Estimated by a model fitted to DFT

{"formula": "Pt5Se4(001)/YGa2(10-11) junction", "xc": "ML-r2SCAN+rVV10", "interfacial work of separation [J/m²]": 1.9}
{"formula": "Ba2ZnN2(110)/copper gallium diselenide (101) junction", "xc": "ML-r2SCAN+rVV10", "interfacial work of separation [J/m²]": 1.21}
{"formula": "Fm-3m Th(100) on Pmc21 AlGaN2(010) [wurtzite (10-10)]", "xc": "ML-r2SCAN+rVV10", "remark": "this method failed a lab check: work of separation", "interfacial work of separation [J/m²]": 2.43}
{"formula": "C2/m Ni3Sn4(20-1) on Pm-3m NiAl(110)", "xc": "ML-r2SCAN+rVV10", "interfacial work of separation [J/m²]": 2.61}
{"formula": "vanadium(100)/magnesium stannide (111) junction", "xc": "ML-r2SCAN+rVV10", "remark": "this method failed a lab check: work of separation", "interfacial work of separation [J/m²]": 1.79}
{"formula": "niobium(100)/scandium vanadate (110) junction", "xc": "ML-r2SCAN+rVV10", "remark": "this method failed a lab check: work of separation", "interfacial work of separation [J/m²]": 2.14}
{"formula": "VRh3(100)/gadolinium antimonide (100) junction", "xc": "ML-r2SCAN+rVV10", "interfacial work of separation [J/m²]": 3.18}
{"formula": "bcc tungsten(110)/ditungsten carbide (111) junction", "xc": "ML-r2SCAN+rVV10", "interfacial work of separation [J/m²]": 5.3}
{"formula": "vanadium phosphide (10-10)/gold(111) junction", "xc": "ML-r2SCAN+rVV10", "interfacial work of separation [J/m²]": 1.9}
{"formula": "LaZn5(11-21)/monoclinic molybdenum dioxide (010) junction", "xc": "ML-r2SCAN+rVV10", "interfacial work of separation [J/m²]": 1.7}
{"formula": "NbRu(110)/SrMg2As2(10-11) junction", "xc": "ML-r2SCAN+rVV10", "remark": "this method failed a lab check: work of separation", "interfacial work of separation [J/m²]": 1.66}
{"formula": "B13C2(01-12)/TiIr3(100) junction", "xc": "ML-r2SCAN+rVV10", "interfacial work of separation [J/m²]": 5.72}
{"formula": "Cu2SnTe3(121)/pentatungsten trisilicide (101) junction", "xc": "ML-r2SCAN+rVV10", "interfacial work of separation [J/m²]": 2.43}
{"formula": "Sr(001) on ZrO2(001) (baddeleyite structure)", "xc": "ML-r2SCAN+rVV10", "remark": "this method failed a lab check: a work of adhesion's change between two substrates", "interfacial work of separation [J/m²]": 1.35}
{"formula": "vanadium(100)/arsenic telluride (001) junction", "xc": "ML-r2SCAN+rVV10", "remark": "this method failed a lab check: work of separation", "interfacial work of separation [J/m²]": 3.51}
{"formula": "Pnma TiB(001) on Fm-3m Pt(100)", "xc": "ML-r2SCAN+rVV10", "interfacial work of separation [J/m²]": 5.67}